Properties predicted by machine learning for known or invented materials

Q: What does ML-r2SCAN+rVV10 give for the GaAs(110)/Ba$_{3}$In$_{2}$O$_{6}$(001) interface (remark: this method failed a lab check)?
A: The W$_{sep}$ is 0.5 J m-2.

Task: estimate the ML-r2SCAN+rVV10 result for the ZnSiAs$_{2}$(110)/Mo$_{2}$N(101) interface (remark: this method failed a lab check).
Answer: W$_{sep}$ 3.1 J m-2

Task: estimate the ML-r2SCAN+rVV10 result for F-43m CuCl(110) on P42/mnm SnO2(100), fit 2 (remark: this method failed a lab check).
Answer: W$_{sep}$ 0.6 J m-2

Q: What does ML-r2SCAN+rVV10 give for the VH$_{2}$(111)/SiC$_{2}$N$_{4}$(110) interface, lattice match 2 (remark: this method failed a lab check)?
A: The W$_{sep}$ is 0.5 J m-2.

Task: estimate the ML-r2SCAN+rVV10 result for the AlGa$_{3}$N$_{4}$(010) [wurtzite (11-20)]/trigonal SiO$_{2}$(01$\bar{1}$1) interface (remark: this method failed a lab check).
Answer: W$_{sep}$ 1.9 J m-2

Task: estimate the ML-r2SCAN+rVV10 result for the GaTe(20$\bar{1}$)/TiO(20$\bar{1}$) interface (remark: this method failed a lab check).
Answer: W$_{sep}$ 1.0 J m-2

Task: estimate the ML-r2SCAN+rVV10 result for Fm-3m Pt(100) on Pm-3m Sc3InN(100) (remark: this method failed a lab check).
Answer: W$_{sep}$ 5.0 J m-2

Task: estimate the ML-r2SCAN+rVV10 result for the Pt(110)/CaTe(100) interface (remark: this method failed a lab check).
Answer: W$_{sep}$ 2.0 J m-2

Task: estimate the ML-r2SCAN+rVV10 result for the AgGaTe$_{2}$(101)/TiO$_{2}$(110) [P4$_{2}$/mnm] interface (remark: this method failed a lab check).
Answer: W$_{sep}$ 0.4 J m-2

Task: estimate the ML-r2SCAN+rVV10 result for the Cu(111)/LaSb(100) interface (remark: this method failed a lab check).
Answer: W$_{sep}$ 1.8 J m-2

Q: What does ML-r2SCAN+rVV10 give for the ErAs(100)/BeTe(100) interface (remark: this method failed a lab check)?
A: The W$_{sep}$ is 1.0 J m-2.

Q: What does ML-r2SCAN+rVV10 give for Immm Na2PtO2(011) on Pnma Cr3C2(101) (remark: this method failed a lab check)?
A: The W$_{sep}$ is 1.8 J m-2.

Q: What does ML-r2SCAN+rVV10 give for the SrZnO$_{2}$(001)/monoclinic HfZrO$_{4}$(001) [ferroelectric hafnia (100)] interface, lattice match 3 (remark: this method failed a lab check)?
A: The W$_{sep}$ is 2.3 J m-2.

Task: estimate the ML-r2SCAN+rVV10 result for the TiN(100)/GaAs(110) interface (remark: this method failed a lab check).
Answer: W$_{sep}$ 0.8 J m-2

Task: estimate the ML-r2SCAN+rVV10 result for R-3m Sb(0001) on Pm-3m Cu3Au(110) (remark: this method failed a lab check).
Answer: W$_{sep}$ 1.6 J m-2

Q: What does ML-r2SCAN+rVV10 give for the Pd$_{2}$Ge(10$\bar{1}$0)/RuO$_{2}$(110) interface (remark: this method failed a lab check)?
A: The W$_{sep}$ is 1.9 J m-2.